{"compound": "ML WS2 contacted by Ti3C2Cl2", "method": "ML-r2SCAN+rVV10 with HSE06 band edges", "remark": "this method failed a lab check", "n-type Schottky barrier [eV]": 0.83}